Surrogate-model predictions

ML-r2SCAN+rVV10 predicts that an In(101) coating on anti-CdI2-structured Nb₂C(0001) (remark: this method has passed no lab check, and failed one on pairs that react) has a work of separation (WoS) of 3.27 J m⁻². ML-r2SCAN+rVV10 gives P6₃/mcm Hf₅Si₃(101̄0)/Pna2₁ ZnSiN₂(010) (remark: this method failed a lab check: work of separation) a work of interfacial separation of 3.21 J m⁻². ML-r2SCAN+rVV10 predicts that P3̄m1 SrMg₂N₂(0001)/Fm3̄m SrSe(100) has a work of interfacial separation of 0.59 J m⁻². ML-r2SCAN+rVV10 predicts that a W(110) coating on C-terminated antiperovskite-structured Ti₃AlC(001) (remark: this method has passed no lab check, and failed one on pairs that react) has a work of separation (WoS) of 4.71 J m⁻². ML-r2SCAN+rVV10 gives Pm3̄m SmRh(100)/Pm3̄m TmTl(110) a work of interfacial separation of 3.11 J m⁻². ML-r2SCAN+rVV10 predicts that Fm3̄m LaS(100)/Pnma NiSi(111) has a work of interfacial separation of 2.11 J m⁻². ML-r2SCAN+rVV10 predicts that P6222 NbSi2(10-10) on Fm-3m NbC(100) has a work of interfacial separation of 2.4 J m⁻². ML-r2SCAN+rVV10 predicts that R3̄c Fe₂O₃(101̄1)/Pnma Ca₂Ge(001) has a work of interfacial separation of 2.58 J m⁻². ML-r2SCAN+rVV10 gives I4/mmm ZrH₂(101)/F4̄3m InP(110) (remark: this method failed a lab check: work of separation) a work of interfacial separation of 1.33 J m⁻². ML-r2SCAN+rVV10 gives P3₁21 GeO₂(101̄0)/F4̄3m GaAs(110) a work of interfacial separation of 1.63 J m⁻². ML-r2SCAN+rVV10 gives Pnma TiSi(110)/P6₃/mmc Zr₂InN(101̄0) a work of interfacial separation of 1.68 J m⁻². ML-r2SCAN+rVV10 predicts that P6₃/mmc PtSn(101̄1)/R3̄m La₂GeI₂(0001) (remark: this method failed a lab check: work of separation) has a work of interfacial separation of 0.51 J m⁻². ML-r2SCAN+rVV10 gives Fd3̄m YPt₂(100)/Cmmm CdUO₄(010) (remark: this method failed a lab check: work of separation) a work of interfacial separation of 2.26 J m⁻². ML-r2SCAN+rVV10 predicts that I4/mcm Ta₂B(001)/P4/nmm PrOBr(001) (remark: this method failed a lab check: work of separation) has a work of interfacial separation of 0.81 J m⁻². ML-r2SCAN+rVV10 predicts that C2/m NbTe₂(201̄)/P6/mmm NbB₂(0001) has a work of interfacial separation of 2.16 J m⁻². ML-r2SCAN+rVV10 gives Im3̄m Mo(110)/R3̄m Y₂C(0001) a work of interfacial separation of 3.04 J m⁻². ML-r2SCAN+rVV10 gives a Ni(111) coating on shcherbinaite-structured V₂O₅(001) (remark: this method failed a lab check: a work of adhesion's change between two substrates) a work of separation (WoS) of 1.29 J m⁻². ML-r2SCAN+rVV10 predicts that P2₁/c MoO₂(010)/Fm3̄m CaS(100) (remark: this method failed a lab check: work of separation) has a work of interfacial separation of 0.59 J m⁻². ML-r2SCAN+rVV10 gives Im3̄m V(111)/P6/mmm LaCu₂(101̄1) a work of interfacial separation of 2.98 J m⁻². ML-r2SCAN+rVV10 predicts that P2/c YTaO₄(001)/Pna2₁ CdP₂(100) has a work of interfacial separation of 0.76 J m⁻². ML-r2SCAN+rVV10 predicts that a Be(0001) coating on ζ-Fe2N-structured W₂C(101) (remark: this method has passed no lab check, and failed one on pairs that react) has a work of separation (WoS) of 3.6 J m⁻². ML-r2SCAN+rVV10 gives P6₃/mmc Ti(101̄0)/P4/mbm Hf₃Si₂(111) a work of interfacial separation of 4.19 J m⁻². ML-r2SCAN+rVV10 predicts that Pnma TlAgTe(001) on R-3 MnTiO3(0001) has a work of interfacial separation of 0.85 J m⁻². ML-r2SCAN+rVV10 gives I4/m Nb₄N₅(100)/P3̄m1 Ni₂In₃(101̄0) a work of interfacial separation of 1.8 J m⁻².